Properties predicted by machine learning for known or invented materials

Calculations on Se on the Mg site (Se_Mg) in monoclinic magnesium scandium selenide (P21/c, #14) (growth conditions giving the lowest defect formation energy) with ML-r2SCAN+rVV10 with HSE06 band edges (remark: further charges may be stable) yield a formation energy (EF = Eg/2) of 1.20 eV.